Estimates, from a fitted model

# ML-estimated refractive index; ML-estimated band gap [eV]
Na<sub>2</sub>NiF<sub>4</sub>: 1.4 5.5
K0.07Na0.93NbO3: 2.2 3.4
Tm0.096Sc0.978La0.926O2.94N0.06: 2.1 5.4
(PH<sub>4</sub>)<sub>2</sub>CuCl<sub>4</sub>: 1.7 3.1
Cu<sub>0.589</sub>Ca<sub>0.0584</sub>Cd<sub>0.2336</sub>Sr<sub>0.119</sub>F<sub>2</sub> (space group Fm-3m): 1.6 4.1
SrHfSi3O9 (space group No. 188): 1.6 6.9
Cs<sub>3</sub>PrAs<sub>1.88</sub>V<sub>0.12</sub>O<sub>8</sub>: 1.7 4.6
CuH<sub>4</sub>Ba<sub>2</sub>(ClO<sub>2</sub>)<sub>2</sub>: 1.7 2.9